Estimates, from a fitted model

# ML-estimated Debye temperature [K]
Mg2IrNi: 339
Ba$_2$CuTe$_{0.95}$W$_{0.05}$O$_6$: 344
Cu$_5$Pb$_2$O$_6$: 238
CdCuS$_2$: 244
Ca$_6$Cr$_5$AgGe$_6$O$_{26}$: 553
NiNbS$_3$: 296
ZrFe$_2$B$_2$: 596
BaMg(SiO$_3$)$_2$: 475
CeZnSb$_2$: 221
P$_2$Se: 209
Gd$_{0.7}$Lu$_{0.3}$: 176
Lu$_{0.98}$Pd$_{0.02}$SiAg$_2$: 253
Ti$_{2.41}$Ni$_2$Sn$_{0.59}$: 357
CeGa$_3$: 277
W5SiGe2: 368
CuHgGe: 202